| formula | space group | system | functional | remark | result |
|---|---|---|---|---|---|
| CuHf4Ta14W16Bi4 | No. 38 | - | ML-DFT-r2SCAN | - | formation energy -0.07 eV/atom |
| K8Cu6Si4Ni4O19 | No. 2 | - | ML-r²SCAN+U+rVV10 | - | formation energy -1.82 eV/atom |
| Ca2Ga3SGe4 | No. 65 | - | ML-DFT-r2SCAN | - | plasma frequency 4.92 eV |
| Si–Ge–Ca–O glass (27.1 at.% Si, 5.1 at.% Ge, 1.7 at.% Ca and 66.1 at.% O) | - | - | ML-r²SCAN+rVV10 | a learned potential made the glass | Young's modulus 63 GPa |
| (Al2O3)0.29(SiO2)0.361(SrO)0.348 glass | - | - | ML-DFT-r2SCAN | a learned potential made the glass | formation energy -3.16 eV/atom |
| Ga3Fe5NiGe3 | Cmc21 | - | ML-DFT-r2SCAN | - | shear modulus 65 GPa |
| NiGa/Ge (001) metal-semiconductor junction | - | - | ML-DFT-r2SCAN | - | interface energy 0.89 J/m² |
| Sr10GaGe3Sb4 | No. 2 | - | ML-r²SCAN+rVV10 | - | hole mass 1.73 m_e |
| Ag (110)/arsenene monolayer | - | - | ML-r²SCAN+rVV10 | - | unrelaxed work of separation 0.84 J/m² |
| MgPbP2 | No. 122 | - | ML-r²SCAN and r²SCAN+rVV10 | - | static dielectric constant 13.6 |
| TiCoSb | F-43m | - | ML-r²SCAN+rVV10, quasi-harmonic to first order | - | mean linear thermal expansion at 300 K by r2SCAN 7.7 10⁻⁶/K |
| K3AuO (110) [Pm-3m]/AlSb (110) [F-43m] heterointerface | - | - | ML-r²SCAN+rVV10 with HSE06 band edges | - | valence offset (film less substrate) 0.21 eV |
| amorphous Ge62Ag23In15 oxide | - | - | ML-r²SCAN+rVV10 | a learned potential made the glass | Young's modulus 66 GPa |
| amorphous Zn68Ga23Hf9 oxide | - | - | ML-DFT-r2SCAN | a learned potential made the glass | static dielectric constant 13.3 |
| barium hexaselenodiphosphate(IV) | No. 148 | - | ML-r²SCAN+rVV10 | - | formation energy -1.14 eV/atom |
| Hf2Si/H-terminated diamond (110) metal-semiconductor junction | - | - | ML-DFT-r2SCAN | - | interface energy 1.23 J/m² |
| LaMg3Ag4 | No. 166 | Va(Ag)^0 defect, Ag-rich limit | ML-DFT-r2SCAN | - | formation energy 0.68 eV |
| CsAg2PS4 | I222 | - | ML-DFT-r2SCAN | - | electronic permittivity by r2SCAN 4.85 |
| Ge22Se78 glass | - | - | an ML model of a learned potential | - | density 3.93 g/cm³ |
| KSrBiTeO6 | P21 | (100) surface | ML-DFT-r2SCAN | - | surface energy 0.69 J/m2 |
| BaPbCr2O5 | No. 11 | - | ML-r²SCAN+U | without LO-TO splitting | highest zone-center phonon frequency 709 cm-1 |
| KDyS2 (0001) [R-3m]/PbZrO3 (011) [Pbam] heterointerface | - | - | ML-r²SCAN+rVV10 with HSE06 band edges | 4f levels left out | valence offset (film less substrate) 1.73 eV |
| CsBi2VO6 | No. 2 | - | ML-r²SCAN and r²SCAN+rVV10 | - | static dielectric constant 15.6 |
| RbBaAs3 | No. 12 | - | ML-r²SCAN and r²SCAN+rVV10 | - | electronic permittivity 7.38 |
| K3VSe4 | No. 215 | absolute temperature 300 K | ML-r²SCAN+rVV10 | - | isotopically pure lattice thermal conductivity 0.37 W/(m K) |
| KAl(SeO4)2 | No. 4 | - | ML-r²SCANh | - | static dielectric constant 6.13 |
| ordered CdTe0.125Se0.125S0.75(1 4 0) | No. 26 | - | ML-r²SCAN+rVV10 | - | surface energy 0.48 J/m2 |
| Nb2CoP | No. 11 | - | ML-DFT-r2SCAN | - | plasma frequency 2.95 eV |
| ordered In0.25Ga1.75O3 | No. 2 | - | ML-r²SCANh | - | electronic permittivity 3.60 |
| Ge22As14Te64 glass | - | - | an ML model of a learned potential | - | density 5.26 g/cm³ |
| Sr3Ru on amorphous Al2O3 with 2 O/nm² between them | - | - | ML-DFT-r2SCAN | a learned potential made the glass | unrelaxed work of separation 2.45 J/m² |
| V3Sn (110) [Pm-3n]/ZrSe3 (001) [P2_1/m] interface | - | - | ML-r²SCAN+rVV10 with HSE06 band edges | this method failed a lab check | electron barrier 0.00 eV |